Estimated by a model fitted to DFT

With surrogate r2SCAN+rVV10, we obtain for Fd$\bar{3}$m LiGa (111)/P$\bar{6}$m2 GaSe (0001) (remark: this method failed a lab check: work of separation) an ideal work of separation of 0.4 J m-2.
With surrogate r2SCAN+rVV10, we obtain for P63/mmc Os(0001) on Pm-3m HfIr3(111) an ideal work of separation of 6.6 J m-2.
With surrogate r2SCAN+rVV10, we obtain for Pm-3m NiAl(110) on Fm-3m CoO(100) (remark: this method failed a lab check: work of separation) an ideal work of separation of 1.4 J m-2.
With surrogate r2SCAN+rVV10, we obtain for I4/mcm W$_2$B (101)/Pnnm Zr$_2$Se (100) an ideal work of separation of 3.2 J m-2.
Calculations on Cmcm YGe (111)/P4$_2$/ncm AuBr (001) with surrogate r2SCAN+rVV10 (remark: this method failed a lab check: work of separation) yield an ideal work of separation of 0.6 J m-2.
Calculations on I4/mmm Pt2Si(101) on Fm-3m CaF2(110) with surrogate r2SCAN+rVV10 (remark: this method failed a lab check: work of separation) yield an ideal work of separation of 0.5 J m-2.
With surrogate r2SCAN+rVV10, we obtain for P4/nmm SnO (001)/Pm$\bar{3}$m TlBr (110) an ideal work of separation of 0.3 J m-2.
With surrogate r2SCAN+rVV10, we obtain for Pnma LaAsTe (100)/I4/mmm Ba$_2$SnO$_4$ (001) an ideal work of separation of 1 J m-2.
With surrogate r2SCAN+rVV10, we obtain for Fm-3m Ag(111) on I4/mmm Sr4As2O(001) (remark: this method failed a lab check: work of separation) an ideal work of separation of 1 J m-2.
Calculations on R32 Ni$_3$Se$_2$ (10$\bar{1}$1)/C2/m BiSe$_2$ (100) with surrogate r2SCAN+rVV10 (remark: this method failed a lab check: work of separation) yield an ideal work of separation of 1 J m-2.
Calculations on I4/mmm TiAl3(001) on P4/nmm BiOF(001) with surrogate r2SCAN+rVV10 (remark: this method failed a lab check: work of separation) yield an ideal work of separation of 1.5 J m-2.
With surrogate r2SCAN+rVV10, we obtain for P63/mmc RhTe(10-10) on F-43m LiZnN(100) (remark: this method failed a lab check: work of separation) an ideal work of separation of 0.9 J m-2.
Calculations on Fm-3m AcH2(111) on I-42d CdSnP2(110) with surrogate r2SCAN+rVV10 (remark: this method failed a lab check: work of separation) yield an ideal work of separation of 1.5 J m-2.
With surrogate r2SCAN+rVV10, we obtain for P6422 TaSi2(0001) on P21/c As2Se3(010) (remark: this method failed a lab check: work of separation) an ideal work of separation of 1 J m-2.
Calculations on P6$_3$mc MoN (10$\bar{1}$1)/P$\bar{6}$m2 WC (10$\bar{1}$0) with surrogate r2SCAN+rVV10 yield an ideal work of separation of 4.3 J m-2.
With surrogate r2SCAN+rVV10, we obtain for Ibam V6Si5(011) on Pbcn Mo2C(101) an ideal work of separation of 4.6 J m-2.
Calculations on I4/mmm NbPd$_3$ (112)/Cmcm YSi (010) with surrogate r2SCAN+rVV10 yield an ideal work of separation of 2.8 J m-2.
With surrogate r2SCAN+rVV10, we obtain for the Re (0001)/ZrC (110) (rock salt structure) interface (remark: this method has passed no lab check, and failed one on pairs that react) an ideal work of separation of 4.9 J m-2.
With surrogate r2SCAN+rVV10, we obtain for the Pt$_3$Sn (111)/C (0001) (graphite structure) interface (remark: this method failed its lab check) an ideal work of separation of 0.4 J m-2.
Calculations on the Ca (001)/TiC (001) (rock salt structure) interface with surrogate r2SCAN+rVV10 (remark: this method has passed no lab check, and failed one on pairs that react) yield an ideal work of separation of 1.6 J m-2.
With surrogate r2SCAN+rVV10, we obtain for Pmmn CuTe (001)/R$\bar{3}$m KTbS$_2$ (10$\bar{1}$1) (remark: this method failed a lab check: work of separation) an ideal work of separation of 0.2 J m-2.
Calculations on Pnma Cs$_2$S (101)/R$\bar{3}$m AgScO$_2$ (0001) with surrogate r2SCAN+rVV10 yield an ideal work of separation of 1.5 J m-2.
With surrogate r2SCAN+rVV10, we obtain for P4/mmm CuAu(101) on P42/mnm IrO2(110) an ideal work of separation of 1.9 J m-2.
Calculations on P6$_3$/mmc YCuO$_2$ (11$\bar{2}$2)/P4/nmm LaOBr (001) with surrogate r2SCAN+rVV10 yield an ideal work of separation of 0.7 J m-2.